Surrogate-model predictions

At the ML-predicted r²SCAN+rVV10 level, Im-3m W(111) on P21/m PbTi3O7(001) (remark: this method failed a lab check: work of separation) shows a W_sep of 2.5 J m-2.